Estimates for ideal, clean interfaces

NiSi(001) on a Hf2S(10-12) substrate
functional: ML-estimated r2SCAN+rVV10
ideal work of separation: 3.46 J/m²

Ag(111) on a MnP-type PtSi(210) substrate
functional: ML-estimated r2SCAN+rVV10
remark: this method has passed no lab check, and failed one on pairs that react
ideal work of separation: 1.96 J/m²

I4/mcm Hf2Si(101) on P63/mmc C(0001)
functional: ML-estimated r2SCAN+rVV10
ideal work of separation: 0.96 J/m²

ScB2(11-20) on a MnTiO3(01-12) substrate
functional: ML-estimated r2SCAN+rVV10
remark: this method failed a lab check: work of separation
ideal work of separation: 2.44 J/m²

ScS(100) on an AcH2(111) substrate
functional: ML-estimated r2SCAN+rVV10
ideal work of separation: 0.98 J/m²

TaN(10-10) (P-62m) on a Cr2O3(01-12) substrate
functional: ML-estimated r2SCAN+rVV10
remark: this method failed a lab check: work of separation
ideal work of separation: 2.61 J/m²

IrSi(011) on an IrO2(101) substrate
functional: ML-estimated r2SCAN+rVV10
ideal work of separation: 2.42 J/m²

Sb2Te(0001) on a Tb2O2Te(103) substrate
functional: ML-estimated r2SCAN+rVV10
remark: this method failed a lab check: work of separation
ideal work of separation: 0.45 J/m²

HfH2(101) on a SrBi2Ta2O9(100) substrate
functional: ML-estimated r2SCAN+rVV10
remark: this method failed a lab check: work of separation
ideal work of separation: 2.47 J/m²

AgIn5Se8(001) on a GaAs(100) substrate
functional: ML-estimated r2SCAN+rVV10
ideal work of separation: 1.04 J/m²

Fm-3m Pd(100) on R-3m Ba2NF(10-14)
functional: ML-estimated r2SCAN+rVV10
remark: this method failed a lab check: work of separation
ideal work of separation: 1.73 J/m²

Nb5N6(10-10) on a HfW2(100) substrate
functional: ML-estimated r2SCAN+rVV10
ideal work of separation: 4.9 J/m²

NiB(111) on a Pt2Si3(10-10) substrate
functional: ML-estimated r2SCAN+rVV10
ideal work of separation: 2.23 J/m²

Ti3InN(110) on a CsGeI3(11-20) substrate
functional: ML-estimated r2SCAN+rVV10
remark: this method failed a lab check: work of separation
ideal work of separation: 2.39 J/m²

R-3m SrCN2(01-12) on P21/c LaTaO4(100)
functional: ML-estimated r2SCAN+rVV10
ideal work of separation: 1.37 J/m²

Sc(0001) on a δ-MoN-type MoN(0001) substrate
functional: ML-estimated r2SCAN+rVV10
remark: this method has passed no lab check, and failed one on pairs that react
ideal work of separation: 5.32 J/m²

Fe(110) on a RbSmO2(10-14) substrate
functional: ML-estimated r2SCAN+rVV10
remark: this method failed a lab check: work of separation
ideal work of separation: 1 J/m²

P6/mmm BaAg5(11-21) on Im-3m Nb(100)
functional: ML-estimated r2SCAN+rVV10
ideal work of separation: 2.46 J/m²

CoPt(100) on a Sr2GeSe4(100) substrate
functional: ML-estimated r2SCAN+rVV10
remark: this method failed a lab check: work of separation
ideal work of separation: 1.6 J/m²

BaPd(111) on an IrO2(110) substrate
functional: ML-estimated r2SCAN+rVV10
ideal work of separation: 2.55 J/m²

YSe(100) on a wurtzite CuI(10-10) substrate
functional: ML-estimated r2SCAN+rVV10
remark: this method failed a lab check: work of separation
ideal work of separation: 0.54 J/m²

PdGa(111) on a HfTe5(010) substrate
functional: ML-estimated r2SCAN+rVV10
ideal work of separation: 1.05 J/m²

Y2BiO2(101) on a SiO2(100) (I-42d) substrate
functional: ML-estimated r2SCAN+rVV10
remark: this method failed a lab check: work of separation
ideal work of separation: 1.85 J/m²

Fm-3m LaBi(100) on Fm-3m ScS(100)
functional: ML-estimated r2SCAN+rVV10
ideal work of separation: 0.59 J/m²

CaWO4(001) on an AlGaN2(100) [wurtzite (11-20)] substrate
functional: ML-estimated r2SCAN+rVV10
ideal work of separation: 2.36 J/m²

HfC(100) on a CdP2(010) substrate
functional: ML-estimated r2SCAN+rVV10
remark: this method failed a lab check: work of separation
ideal work of separation: 0.68 J/m²

I41/amd MoB(001) on P63/mmc Zn(0001)
functional: ML-estimated r2SCAN+rVV10
ideal work of separation: 2.51 J/m²

Pd(100) on a NdCd(111) substrate
functional: ML-estimated r2SCAN+rVV10
ideal work of separation: 3.92 J/m²

CoAl(110) on a Li-terminated γ-LiAlO2-type LiAlO2(101) substrate
functional: ML-estimated r2SCAN+rVV10
remark: this method failed a lab check: a work of adhesion's change between two substrates
ideal work of separation: 0.87 J/m²

Ru(0001) on a rhenium diboride-type ReB2(11−20) substrate
functional: ML-estimated r2SCAN+rVV10
remark: this method has passed no lab check, and failed one on pairs that react
ideal work of separation: 5.46 J/m²

Y3Ge4(001) on a Co2B(110) substrate
functional: ML-estimated r2SCAN+rVV10
ideal work of separation: 3.49 J/m²

Cmcm Hf3AlN(001) on Cmcm ZrSi2(021)
functional: ML-estimated r2SCAN+rVV10
ideal work of separation: 2.94 J/m²